A fitted model's guesses for possibly hypothetical materials (not simulated directly)

- CeCu2O5Sr [P4/mmm, #123]: ML-DFT (r2SCAN) predicted least direct gap slope with log volume -0.8 eV